# Output of a DFT surrogate for real and hypothetical materials

We ran ML-r2SCAN+rVV10 on Ca2NCl(10-17) (R-3m) (from the bulk band edges) and found that its IP is 3.94 eV.

When MnSiB2O6(10-11) (R-3) (from the bulk band edges) is calculated with ML-r2SCAN+U, the IP is 7.44 eV.

We ran ML-r2SCAN+rVV10 on GePSe(10-10) (P3_221) (from the bulk band edges) and found that its IP is 5.52 eV.

We ran ML-r2SCAN meta-GGA on As3O4(100) (P4_2/mbc) (from the bulk band edges) and found that its IP is 6.14 eV.